PdTe on AlN(000-1) | ML-r2SCAN with HSE06 band edges (remark: this method failed a lab check) | electron barrier height: 3.60 eV
amorphous silicon-selenium (55 at.% Si and 45 at.% Se) | an ML model of a learned potential | specific mass: 3.13 g/cm^3
Mo2N on diamond(001) | ML-r2SCAN with HSE06 band edges (remark: this method failed a lab check) | electron barrier height: 4.32 eV
CrHf/amorphous HfO2 interface, interfacial oxygen 4.5 nm⁻² | ML-r2SCAN (remark: a learned potential made the glass) | unrelaxed work of adhesion: 3.59 J/m²
Sn2SeS3 (space group I-4, no. 82), (Se_Sn + Sn_Se) defect complex, charge: 0 | ML-r2SCAN+rVV10 | swap energy ΔE_swap for two nearby atoms: 3.03 eV
bilayer of PdBr2 | ML-r2SCAN+rVV10 (remark: this method failed a lab check) | interfacial work of separation: 0.262 J/m²
Lu6CrO12 (space group R-3, no. 148), (Cr_Lu + Lu_Cr) defect complex, charge: 0 | ML-r2SCAN | swap energy ΔE_swap for two nearby atoms: 1.74 eV
La4Sb2Te5Pd6Au (space group P-62m, no. 189), (Te_La + La_Te) defect complex, charge: 0 | ML-r2SCAN | swap energy ΔE_swap for two nearby atoms: 3.22 eV
LuZnHfN3 (space group P63mc, no. 186), vacancy on the nitrogen sublattice | ML-HSE06 (remark: further charges may be stable) | E(0/-) - E_VBM: 2.50 eV
amorphous Sb38Ge23As11Te23Se5 | an ML model of a learned potential | specific mass: 5.64 g/cm^3
In0.1875Al0.8125As0.375P0.625–In0.125Al0.3125Ga0.5625As0.5625Sb0.4375 heterointerface, (001) orientation, at the in-plane lattice constant of GaAs | ML-HSE06 + SOC (remark: this method failed a lab check) | ΔEc (second layer relative to the first layer): 0.27 eV
TaSi2 contact on ZnO (0001) | ML-r2SCAN with HSE06 band edges (remark: this method failed a lab check) | electron barrier height: -0.73 eV